amorphous N₂Mg₂O₇/GaN by ML-r2SCAN with hybrid band edges (remark: a learned potential made the glass; this method failed a lab check) => electron barrier 2.31 eV
amorphous Hf₂Ta₂O₉/Si by ML-r2SCAN with hybrid band edges (remark: a learned potential made the glass; this method failed a lab check) => electron barrier 0.94 eV
amorphous Ti₀.₆Al₀.₄O₁.₈/GaN by ML-r2SCAN with hybrid band edges (remark: a learned potential made the glass; this method failed a lab check) => electron barrier 1.09 eV
amorphous Hf₀.₈Al₀.₂O₁.₉/1L MoSe₂ by ML-r2SCAN with hybrid band edges (remark: a learned potential made the glass; this method failed a lab check) => electron barrier 1.92 eV